# Machine-learning estimates for real and hypothetical materials

[ML-r²SCAN] orthorhombic BaCu2Se2(210): ionisation energy = 3.95 eV
[ML-r²SCAN+rVV10] CdMg(HAsO4)(AsO4)·2H2O(001) (P2_1): ionisation energy = 7.70 eV